Machine-learning estimates, not calculations

crystal, theory, remark, work of separation [J/m²]
Pb (111) (Fm-3m)/Fe (110) (Im-3m), surrogate r2SCAN+rVV10, -, 2.5
PbTiO3 (100) (Pm-3m)/BaI2 (100) (Pnma), surrogate r2SCAN+rVV10, -, 0.4
PrH2 (110) (Fm-3m)/GaAs (100) (F-43m), surrogate r2SCAN+rVV10, this method failed a lab check: work of separation, 1.6
P4/mmm TiAl(101) on I4/mcm TiSb2(101), surrogate r2SCAN+rVV10, -, 2.3
Mg3P2O8 (011) (P21/c)/SrSb2O6 (10-12) (P-31m), surrogate r2SCAN+rVV10, -, 0.9
Fm-3m Ir2P(110) on Fm-3m Cu(110), surrogate r2SCAN+rVV10, -, 3.1
P63/mmc Ru(10-10) on P6/mmm BaAg5(11-21), surrogate r2SCAN+rVV10, -, 2.7
Dy (10-11) (P63/mmc)/ZrSi2 (021) (Cmcm), surrogate r2SCAN+rVV10, -, 2.8
CuS2 (110) (Pa-3)/Nb2Se3 (10-1) (P21/m), surrogate r2SCAN+rVV10, -, 0.4
Y (0001) in contact with MoSi-terminated A15-structured Mo3Si (001), surrogate r2SCAN+rVV10, "this method has passed no lab check, and failed one on pairs that react", 3.2
ScGe (010) (Cmcm)/CaF2 (110) (Fm-3m), surrogate r2SCAN+rVV10, this method failed a lab check: work of separation, 1
Tb (10-10) (P63/mmc)/LaZn5 (10-10) (P6/mmm), surrogate r2SCAN+rVV10, -, 2.7
Pm-3m SrHg(110) on R-3c AlF3(10-14), surrogate r2SCAN+rVV10, this method failed a lab check: work of separation, 1
Ru5Si3 (010) (Pbam)/ZnCN2 (110) (I-42d), surrogate r2SCAN+rVV10, this method failed a lab check: work of separation, 1.2
Fm-3m InTe(111) on I-4 Ni3P(110), surrogate r2SCAN+rVV10, -, 1.5
Zr (0001) (P63/mmc)/CaSnO3 (100) (Pnma), surrogate r2SCAN+rVV10, this method failed a lab check: work of separation, 4.2
I-42m V3S(110) on Fm-3m ZrN(100), surrogate r2SCAN+rVV10, -, 3.5
FePt (101) (P4/mmm)/In2Si2O7 (010) (C2/m), surrogate r2SCAN+rVV10, this method failed a lab check: work of separation, 1.3
TmTl (110) (Pm-3m)/Gd2Sn2O7 (110) (Fd-3m), surrogate r2SCAN+rVV10, this method failed a lab check: work of separation, 2.3
Pnma Ni2Si(001) on P-3m1 MgBe2N2(0001), surrogate r2SCAN+rVV10, this method failed a lab check: work of separation, 1.5
TiSi2 (111) (Fddd)/CaAg (010) (Cmcm), surrogate r2SCAN+rVV10, -, 1.8
Fm-3m YP(100) on Cmc21 Si2N2O(110), surrogate r2SCAN+rVV10, this method failed a lab check: work of separation, 1.1
Cmcm TaB(010) on Pm-3m TbZn(100), surrogate r2SCAN+rVV10, -, 4
NiTe2 (0001) (P-3m1)/PrPt2 (100) (Fd-3m), surrogate r2SCAN+rVV10, -, 1.8
Co (0001) in contact with matlockite-structured BiOCl (001), surrogate r2SCAN+rVV10, this method failed a lab check: a work of adhesion's change between two substrates, 0.5
I-42d CuInS2(110) on I4/m Ga2Te5(101), surrogate r2SCAN+rVV10, -, 0.9
LaRu2 (100) (Fd-3m)/ScS (100) (Fm-3m), surrogate r2SCAN+rVV10, -, 1.9
RuB2 (110) (Pmmn)/TiAlN2 (001) (P4/mmm) [rock salt (100)], surrogate r2SCAN+rVV10, -, 2.6
In (001) (I4/mmm)/LaSn3 (100) (Pm-3m), surrogate r2SCAN+rVV10, -, 1.4
Os (0001) in contact with FeSi-structured RhSi (001), surrogate r2SCAN+rVV10, "this method has passed no lab check, and failed one on pairs that react", 4.1
Sn(100) on Li2SiO3(100) (lithium metasilicate structure), surrogate r2SCAN+rVV10, this method failed a lab check: a work of adhesion's change between two substrates, 0.3
V3S (100) (I-42m)/NbPd3 (101) (I4/mmm), surrogate r2SCAN+rVV10, -, 4.3